{"formula": "a-Si₀.₂₁Se₀.₆₅S₀.₁₄", "xc": "ML-r2SCAN+rVV10", "remark": "a learned potential made the glass", "mean bond distance [Å]": 2.274}
{"formula": "Ta5Sb6", "sg": "P63/mcm", "xc": "ML-DFT (r2SCAN)", "mass density [g/cc]": 11.2}
{"formula": "monoclinic Na₂SeO₄", "sg": "C2/c, No. 15", "xc": "ML-r2SCAN + SOC", "magnitude of the valence-band spin splitting [meV]": 0.00}
{"formula": "Rb3SnPu2Te6", "sg": "C2/m", "xc": "ML-r2SCAN+rVV10", "formation energy E_f calculated with spin–orbit coupling (SOC) [eV atom⁻¹]": -1.20}